Read every value below as a machine-learned estimate of what the stated method would give, not as a calculation or measurement. Some random noise has been added.

We report the surrogate HSE06 capture energy (drop in energy on adding one neutral interstitial to the neutral cluster) for a dopant-vacancy complex of composition Sn2V in germanium with a single Ni interstitial attached as 2.3 eV.
The surrogate HSE06 data give the binding energy (energy released when two neutral defects form a neutral pair) for a pair of adjacent defects in Ge comprising interstitial Cr and the Te_Ge substitutional defect as 0.6 eV.
Note on the Zr interstitial and a single Cl atom replacing Si on neighbouring sites in silicon: defect-pair binding energy (all species neutral, positive for attraction) with surrogate HSE06 is about 2.5 eV.
Next is the first-neighbour pair formed by one Hf atom in place of a host Si atom and an interstitial Au atom in Si (remark: all defects neutral), where surrogate HSE06 puts the pairwise binding energy at about 2.59 eV.
For the neutral binding energy (referenced to the two isolated neutral defects, positive if pairing is favoured) for the Ru_Ge substitutional defect and Ba at a site normally held by Ge in adjacent positions in the SiGe, ordered as zinc blende (the real alloy is random) lattice, the surrogate HSE06 value is 0.9 eV.
The total vacancy-dopant binding energy that surrogate HSE06 assigns to a monovacancy with three Zn and one Al substituted in its first shell in germanium (remark: all defects neutral) is 3.21 eV.
What does surrogate HSE06 give for the pairing energy (isolated neutral defects minus neutral pair, positive if bound) of the nearest-neighbour configuration of an interstitial Ru atom and Sb on the Ge sublattice in germanium? 0.4 eV.
As for the nearest-neighbour pair of one B atom in place of a host Ge atom and substitutional Be in germanium, the binding energy (separated minus paired, all defects neutral) with surrogate HSE06 comes out at about -0.2 eV.
For the 1NN complex of substitutional Re on the Si site with a single Cd atom replacing Si in SiGe, ordered as zinc blende (the real alloy is random), the pairing energy (isolated neutral defects minus neutral pair, positive if bound) expected from surrogate HSE06 is 0.4 eV.
Note on Zr occupying one Si site as a nearest neighbour of the Sr-on-Ge substitution in SiGe, ordered as zinc blende (the real alloy is random): binding energy (energy released when two neutral defects form a neutral pair) with surrogate HSE06 is 2.8 eV.
The surrogate HSE06 data give the stepwise interstitial binding energy for the Na_i defect held at a cluster of one Sb substituted next to a vacancy in Si (Fd-3m) (remark: all defects neutral) as about 2.00 eV.
Note on interstitial Al trapped by a cluster of four Sn substituted next to a vacancy in silicon: interstitial trapping energy (energy before capture minus energy after, neutral charge states throughout) with surrogate HSE06 is 2.70 eV.
